Pt2Ga2Er [I4/mmm] by ML-r²SCAN -> average volume per atom 17.9 Å^3/atom
Al0.3125Ga0.6875As0.9375P0.0625/Mg0.9375Hg0.0625Se heterostructure, pseudomorphic on In0.425Al0.575As(001) by ML-HSE06+SOC -> estimated bandgap of Al0.3125Ga0.6875As0.9375P0.0625 1.25 eV
HfSnCl6 [P-31c] by ML-r2SCAN+rVV10 and r2SCAN -> absolute infrared intensity of the most intense band 878 km/mol
Y9Mg5Nb3GaB9 [P21/m] by ML-r²SCAN -> Drude plasma energy (maximum over directions) 2.62 eV
CeAu2Sc [Fm-3m] by ML-r²SCAN -> −ε1/ε2 at 633 nm 0.38
Pnma PtSi(100) on Fm-3m Ni(100), fit 3 by ML-r2SCAN+rVV10 -> minimum distance across the interface d_min 2.15 Å
HfPtMg2 [Cmcm] by ML-r²SCAN -> reflectivity at the dip wavelength 49.6 %
Ac8Nb3Zn6Ir11 [P1] by ML-r²SCAN -> Debye temperature (ΘD) 192 K